Formula & Theory & Remark & Result \\
\hline
interface of K$_{0.5}$Na$_{0.5}$NbO$_3$ with PbTiO$_3$, (001) orientation, at the in-plane lattice constant of KTaO$_3$ & an ML model of a dielectric-dependent hybrid + spin-orbit coupling & this method failed a lab check & valence band discontinuity ΔE$_v$ (positive if higher in K$_{0.5}$Na$_{0.5}$NbO$_3$) -1.0 eV \\
interface of BaTi$_{0.5}$Ge$_{0.5}$O$_3$ with YLuO$_3$, (001) orientation, at the in-plane lattice constant of PrScO$_3$ & an ML model of a dielectric-dependent hybrid + spin-orbit coupling & this method failed a lab check & valence band discontinuity ΔE$_v$ (positive if higher in BaTi$_{0.5}$Ge$_{0.5}$O$_3$) -0.3 eV \\
interface of YAl$_{0.25}$In$_{0.75}$O$_3$ with Ba$_{0.5}$Ca$_{0.5}$HfO$_3$, (001) orientation, at the in-plane lattice constant of LaAl$_{0.25}$Sc$_{0.75}$O$_3$ & an ML model of a dielectric-dependent hybrid + spin-orbit coupling & this method failed a lab check & valence band discontinuity ΔE$_v$ (positive if higher in YAl$_{0.25}$In$_{0.75}$O$_3$) 0.6 eV \\
PbHfO3/BaTi0.25Ge0.75O3 on Ba0.5Pb0.5TiO3(001) & an ML model of a dielectric-dependent hybrid + spin-orbit coupling & this method failed a lab check & valence band discontinuity ΔE$_v$ (positive if higher in PbHfO$_3$) 0.8 eV \\
interface of PbTiO$_3$ with KTa$_{0.5}$Nb$_{0.5}$O$_3$, (001) orientation, at the in-plane lattice constant of BaSn$_{0.25}$Ti$_{0.75}$O$_3$ & an ML model of a dielectric-dependent hybrid + spin-orbit coupling & this method failed a lab check & valence band discontinuity ΔE$_v$ (positive if higher in PbTiO$_3$) 1.0 eV \\
interface of LaAlO$_3$ with KNbO$_3$, (001) orientation, at the in-plane lattice constant of PbTiO$_3$ & an ML model of a dielectric-dependent hybrid + spin-orbit coupling & this method failed a lab check & valence band discontinuity ΔE$_v$ (positive if higher in LaAlO$_3$) 0.0 eV \\
KTaO3/K0.5Ag0.5Nb0.75Sb0.25O3 on GdScO3(001) & an ML model of a dielectric-dependent hybrid + spin-orbit coupling & this method failed a lab check & valence band discontinuity ΔE$_v$ (positive if higher in KTaO$_3$) -0.3 eV \\
LaGaO3/AgTaO3 on Ba0.5Pb0.5SnO3(001) & an ML model of a dielectric-dependent hybrid + spin-orbit coupling & this method failed a lab check & valence band discontinuity ΔE$_v$ (positive if higher in LaGaO$_3$) -0.5 eV \\
BiY0.75Al0.25O3–Pb0.5Sr0.5HfO3 heterointerface on Sr0.5Pb0.5HfO3(001) & an ML model of a dielectric-dependent hybrid + spin-orbit coupling & this method failed a lab check & valence band discontinuity ΔE$_v$ (positive if higher in BiAl$_{0.25}$Y$_{0.75}$O$_3$) 0.1 eV \\
Ca0.5Pb0.5HfO3/K0.5Ag0.5TaO3 on La0.5Bi0.5Al0.25In0.75O3(001) & an ML model of a dielectric-dependent hybrid + spin-orbit coupling & this method failed a lab check & valence band discontinuity ΔE$_v$ (positive if higher in Ca$_{0.5}$Pb$_{0.5}$HfO$_3$) 0.8 eV \\
interface of BiScO$_3$ with AgNbO$_3$, (001) orientation, at the in-plane lattice constant of K$_{0.5}$Na$_{0.5}$TaO$_3$ & an ML model of a dielectric-dependent hybrid + spin-orbit coupling & this method failed a lab check & valence band discontinuity ΔE$_v$ (positive if higher in BiScO$_3$) 0.0 eV \\
interface of β-Al$_{0.5}$In$_{0.5}$GaO$_3$ with β-In$_{0.25}$Ga$_{1.75}$O$_3$, ($\bar{2}$01) orientation, at the in-plane lattice constant of β-Ga$_2$O$_3$ & an ML model of a dielectric-dependent hybrid + spin-orbit coupling & this method failed a lab check & valence band discontinuity ΔE$_v$ (positive if higher in β-Al$_{0.5}$In$_{0.5}$GaO$_3$) 0.3 eV \\